Surrogate-model predictions

PrN (100)/tetragonal BaTiO₃ (100) stack by surrogate r2SCAN+rVV10 -> separation work 1.5 J m⁻²
YPt₃ (100)/TiAlN₂ (001) [rock salt (100)] stack by surrogate r2SCAN+rVV10 -> separation work 3.77 J m⁻²
P63/mmc Pm(0001) on Pnma LaGaO3(001) by surrogate r2SCAN+rVV10 (remark: this method failed a lab check: work of separation) -> separation work 2.12 J m⁻²
LaH₂ (111)/CoSn (101̄0) stack by surrogate r2SCAN+rVV10 -> separation work 2.05 J m⁻²
Pm-3m Ba3SnO(100) on P63/mcm Ti5Si3(10-10) by surrogate r2SCAN+rVV10 -> separation work 1.92 J m⁻²
Hf₃Si₂ (100)/SrCaSn (100) stack by surrogate r2SCAN+rVV10 (remark: this method failed a lab check: work of separation) -> separation work 1.65 J m⁻²
ZrSi (010)/MoO₃ (100) stack by surrogate r2SCAN+rVV10 (remark: this method failed a lab check: work of separation) -> separation work 1.41 J m⁻²
F-43m ZnS(110) on I4/mmm Ba2ZrO4(001) by surrogate r2SCAN+rVV10 -> separation work 0.51 J m⁻²
NdCd (110)/TiN (100) stack by surrogate r2SCAN+rVV10 -> separation work 1.51 J m⁻²
ThRh₃ (100)/AgCuS (010) stack by surrogate r2SCAN+rVV10 (remark: this method failed a lab check: work of separation) -> separation work 3.31 J m⁻²
InGaN₂ (010) [wurtzite (10-10)]/AlInN₂ (110) [wurtzite (10-10)] stack by surrogate r2SCAN+rVV10 -> separation work 3.9 J m⁻²
polar orthorhombic ZrO₂ (110)/tetragonal PbTiO₃ (100) stack by surrogate r2SCAN+rVV10 -> separation work 1.91 J m⁻²
Zr(0001) on B-ended NbB2(0001) (aluminium diboride structure) by surrogate r2SCAN+rVV10 (remark: this method has passed no lab check, and failed one on pairs that react) -> ideal work of separation (W_sep) 7.1 J m⁻²
La (001)/Mo-terminated Mo₃Si (110) (A15 structure) interface by surrogate r2SCAN+rVV10 (remark: this method has passed no lab check, and failed one on pairs that react) -> ideal work of separation (W_sep) 3.17 J m⁻²
rhombohedral MoS₂ (0001)/SrIn₂P₂ (0001) stack by surrogate r2SCAN+rVV10 -> separation work 0.62 J m⁻²
SrAs (101̄0)/Ba₂BiSbO₆ (112̄0) stack by surrogate r2SCAN+rVV10 -> separation work 1.57 J m⁻²
AlB₂ (0001)/RbPrSe₂ (0001) stack by surrogate r2SCAN+rVV10 (remark: this method failed a lab check: work of separation) -> separation work 0.4 J m⁻²
Pnnm RuAs2(010) on P21/m V2O5(001) by surrogate r2SCAN+rVV10 -> separation work 0.8 J m⁻²
Pnnm Pd2B(110) on P63/mmc Zn(0001) by surrogate r2SCAN+rVV10 -> separation work 2.29 J m⁻²
TiGe₂ (010)/SrAgP (0001) stack by surrogate r2SCAN+rVV10 (remark: this method failed a lab check: work of separation) -> separation work 1.75 J m⁻²
MoB (001)/CaI₂ (0001) stack by surrogate r2SCAN+rVV10 (remark: this method failed a lab check: work of separation) -> separation work 0.26 J m⁻²
Ti₂GaN (0001)/ErMg (110) stack by surrogate r2SCAN+rVV10 -> separation work 3.11 J m⁻²
GaO₂H (100)/Te₂SO₇ (010) stack by surrogate r2SCAN+rVV10 -> separation work 0.27 J m⁻²
R-3m KYS2(0001) on I4/mcm BaTe2(112) by surrogate r2SCAN+rVV10 -> separation work 0.31 J m⁻²